Surrogate-model predictions

Crystal	Symmetry	System	Functional	Remark	Result
monoclinic HfO2	P21/c	C on Hf's site next to Ca on Hf's site	surrogate HSE06 hybrid DFT	shallow levels aren't counted	transition level (0/2−) above E_v 1.63 eV
4H-silicon carbide	-	Pd–B defect pair (Pd_Si–B_Si)	ML-predicted HSE06 hybrid DFT	shallow levels aren't counted	double acceptor level (−/2−) above E_v 1.61 eV